Estimated by a model fitted to DFT

| Formula | Symmetry | System | Functional | Remark | Result |
|---|---|---|---|---|---|
| hexagonal La2O3 | - | Mg-on-La substitution paired with one Zn atom in place of a host La atom at nearest-neighbour distance | ML-predicted HSE06 | shallow levels aren't counted | +1/0 ionization level above the VBM 0.78 eV |
| α-Al2O3 | - | complex of a single Cu interstitial and Ta on the Al sublattice at nearest-neighbour separation | estimated HSE06 | - | binding energy (positive if they attract) (Ta_Al(-1) + Cu_i(+1) → Ta_Al–Cu_i(0)) 1.76 eV |
| 4H-SiC | P63mc | nearest-neighbour configuration of a single Cl interstitial and one N atom in an interstitial position | ML-estimated HSE06 | shallow levels aren't counted | thermodynamic charge transition level (0/-2) from the valence band 3.13 eV |
| 2H-AlN | - | Mn_i defect directly beside a single In atom replacing Al | ML-predicted HSE06 | shallow levels aren't counted | +1/0 ionization level above the VBM 3.22 eV |
| alpha-quartz SiO2 | - | 1NN complex of the Te-on-O substitution with Cu at an interstitial site | ML-estimated HSE06 | shallow levels aren't counted | thermodynamic charge transition level (+2/+1) from the valence band 1.25 eV |
| m-HfO2 | - | lithium at a hafnium site paired with a vacancy on the hafnium site | estimated HSE06 | - | stabilization energy of the pair in Li_Hf(0) + v_Hf(0) → Li_Hf–v_Hf(0) 1.35 eV |
| wurtzite GaN | - | first-neighbour pair formed by the Li interstitial and Cu on the Ga sublattice | ML-HSE06 | shallow levels aren't counted | transition level above valence band (0/-1) 1.06 eV |
| monoclinic ZrO2 | P21/c | complex of Li in place of one Zr atom and Nb replacing a Zr atom | ML-HSE06 | shallow levels aren't counted | +2/+1 thermodynamic level (from VBM) 0.58 eV |
| GaSb-I | - | complex of substitutional Zn on the Ga site and S on the Sb sublattice at nearest-neighbour separation | ML-HSE06 | - | energy released by the reaction S_Sb(+1) + Zn_Ga(-1) → S_Sb–Zn_Ga(0) 0.51 eV |
| β-Ga2O3 | C2/m | phosphorus atom occupying a gallium site next to a carbon interstitial | ML-HSE06 | shallow levels aren't counted | ε(+3/+2) above the valence band maximum 2.2 eV |
| GaAs | F-43m | Zr(i) in the 0 charge state, zinc-blende | ML-estimated r2SCAN | - | kinetic barrier to long-range diffusion 1.68 eV |
| rutile TiO2 | P42/mnm | Mn interstitial defect adjacent to a vanadium interstitial defect | ML-estimated HSE06 | shallow levels aren't counted | (2+/3+) level relative to the valence band maximum 2.41 eV |
| zinc-blende ZnS | - | Se_S–V_S pair carrying total charge 0 | ML-estimated HSE06 | - | long-range migration barrier 2.79 eV |